These calculated values have been blurred a little, so none is exact

approximate HSE06 hybrid DFT predicts that As on Si's site next to Sb on Si's site in diamond cubic Si (Fd-3m) has an association energy for neutral defects (isolated defects minus complex) of 0.49 eV.
approximate HSE06 hybrid DFT predicts that a defect pair of a N-on-P substitution and a Sn-on-In substitution in zincblende InP (F-43m) has an association energy for N_P^{0} + Sn_In^{1+} → (N_P-Sn_In)^{1+} (isolated defects minus complex) of 0.37 eV.
approximate HSE06 hybrid DFT gives a defect pair of a P-on-C substitution and a P-on-Si substitution in 4H-SiC an association energy for P_C^{1+} + P_Si^{1+} + 2 e⁻ → (P_C-P_Si)^{0} (isolated defects minus complex) of 0.87 eV.
approximate HSE06 hybrid DFT gives a defect pair of a N-on-Te substitution and a N-on-Te substitution in ZnTe (F-43m) (remark: the host may rearrange around N_Te–N_Te(+2)) an association energy for N_Te^{1-} + N_Te^{1-} + 4 h⁺ → (N_Te-N_Te)^{2+} (isolated defects minus complex) of 2.29 eV.
approximate HSE06 hybrid DFT predicts that Al on Mg's site next to Al on Mg's site in MgO (Fm-3m) has an association energy for Al_Mg^{1+} + Al_Mg^{1+} → (Al_Mg-Al_Mg)^{2+} (isolated defects minus complex) of -0.16 eV.
approximate HSE06 hybrid DFT gives a defect pair of Mg on a lattice site and Sn on a lattice site in cubic diamond (C) an association energy for Mg_C^{1-} + Sn_C^{0} → (Mg_C-Sn_C)^{1-} (isolated defects minus complex) of 2.37 eV.
approximate HSE06 hybrid DFT gives a defect pair of a P-on-Ge substitution and a Sn-on-Ge substitution in zincblende SiGe (atomically ordered alloy) (remark: P_Ge–Sn_Ge(+1) can rearrange into a lower defect; Sn_Ge(0) can rearrange into a lower defect) an association energy for P_Ge^{1+} + Sn_Ge^{0} → (P_Ge-Sn_Ge)^{1+} (isolated defects minus complex) of 0.24 eV.
approximate HSE06 hybrid DFT predicts that a defect pair of a C-on-O substitution and a C-on-O substitution in sapphire (Al2O3) (remark: C_O–C_O(+6) may not be converged; a level of C_O–C_O may be missing) has an association energy for C_O^{3+} + C_O^{3+} → (C_O-C_O)^{6+} (isolated defects minus complex) of 0.39 eV.
approximate HSE06 hybrid DFT predicts that a defect pair of a Ta-on-Hf substitution and the H interstitial in HfZrO4 (Pc) (atomically ordered alloy) (remark: some electrons of Ta_Hf–H_i(-6) may be the host's own; Ta_Hf–H_i(-6) may not be converged; the host may rearrange around Ta_Hf–H_i(-6); some electrons of Ta_Hf(-4) may be the host's own) has an association energy for Fermi energy at the conduction band edge (isolated defects minus complex) of 0.12 eV.
approximate HSE06 hybrid DFT gives a defect pair of a C-on-S substitution and a Re-on-W substitution in 2H-WS2 (remark: the donor level of Re_W is probably too deep) an association energy for neutral defects (isolated defects minus complex) of 1.02 eV.
approximate HSE06 hybrid DFT gives Hf on Si's site next to P on Si's site in α-quartz SiO2 (P3221) an association energy for Fermi energy at the valence band edge (isolated defects minus complex) of 0.6 eV.
approximate HSE06 hybrid DFT predicts that a defect pair of a C-on-Ga substitution and an In-on-Ga substitution in α-GaN has an association energy for Fermi energy at the valence band edge (isolated defects minus complex) of 0.18 eV.
approximate HSE06 hybrid DFT gives In on Sn's site next to Zn on Sn's site in rutile SnO2 (P42/mnm) (remark: the host may rearrange around In_Sn–Zn_Sn(0)) an association energy for In_Sn^{0} + Zn_Sn^{0} → (In_Sn-Zn_Sn)^{0} (isolated defects minus complex) of 1.32 eV.
approximate HSE06 hybrid DFT gives a defect pair of a C-on-O substitution and a Zr-on-Hf substitution in o-HfO2 (Pca2_1) an association energy for C_O^{1+} + Zr_Hf^{0} → (C_O-Zr_Hf)^{1+} (isolated defects minus complex) of -0.2 eV.
approximate HSE06 hybrid DFT gives a defect pair of a Be-on-B substitution and a N-on-B antisite in h-BN (remark: the host may rearrange around N_B(-1)) an association energy for Fermi energy at the conduction band edge (isolated defects minus complex) of -0.04 eV.
approximate HSE06 hybrid DFT gives a defect pair of a Na-on-Ca substitution and an Y-on-Ca substitution in CaF2 (Fm-3m) an association energy for Fermi level at the host's own trapped hole's level (isolated defects minus complex) of 0.06 eV.
approximate HSE06 hybrid DFT predicts that a defect pair of a Cl-on-O substitution and a Cu-on-Zn substitution in wurtzite ZnO has an association energy for neutral defects (isolated defects minus complex) of 0.78 eV.
approximate HSE06 hybrid DFT predicts that a defect pair of a Ge-on-Al substitution and a Zn-on-Al substitution in wurtzite AlN (P6_3mc) has an association energy for Ge_Al^{1+} + Zn_Al^{1-} → (Ge_Al-Zn_Al)^{0} (isolated defects minus complex) of 0.2 eV.
approximate HSE06 hybrid DFT gives a defect pair of a F-on-O substitution and a Mg-on-Ti substitution in antiferrodistortive SrTiO3 (remark: sensitive to the host's soft mode; the perfect host can distort, which the reference lacks; the host may rearrange around F_O–Mg_Ti(+1); the host may rearrange around Mg_Ti(0)) an association energy for F_O^{1+} + Mg_Ti^{0} → (F_O-Mg_Ti)^{1+} (isolated defects minus complex) of 0.02 eV.
approximate HSE06 hybrid DFT predicts that a defect pair of a Mg-on-Zr substitution and the F interstitial in monoclinic ZrO2 (P2_1/c) (remark: Mg_Zr–F_i(-1) can rearrange into a lower defect; Mg_Zr–F_i can rearrange into a lower defect; the host may rearrange around F_i(0); F_i can rearrange into a lower defect) has an association energy for neutral defects (isolated defects minus complex) of -0.09 eV.
approximate HSE06 hybrid DFT gives N on O's site next to N on O's site in Si2N2O (Cmc21) an association energy for neutral defects (isolated defects minus complex) of 0.34 eV.
approximate HSE06 hybrid DFT predicts that F on O's site next to interstitial F in InGaZnO4 (P2/m) (an ordered alloy) (remark: F_i can rearrange into a lower defect) has an association energy for Fermi energy at mid-gap (isolated defects minus complex) of 0.95 eV.
approximate HSE06 hybrid DFT predicts that a defect pair of a Ca-on-La substitution and a missing La atom in rhombohedral LaAlO3 (R-3c) (remark: Ca_La–v_La(-4) may not be converged) has an association energy for Ca_La^{1-} + v_La^{3-} → (Ca_La-v_La)^{4-} (isolated defects minus complex) of -0.17 eV.
approximate HSE06 hybrid DFT gives a defect pair of a N-on-O substitution and a Ti-on-Hf substitution in HfSiO4 (I4_1/amd) an association energy for N_O^{1-} + Ti_Hf^{1-} → (N_O-Ti_Hf)^{2-} (isolated defects minus complex) of -1.02 eV.